Estimated by a model fitted to DFT

α-Al2O3, single Cu interstitial directly beside the O interstitial | surrogate HSE06 | binding energy of the pair in charge state +2 0.39 eV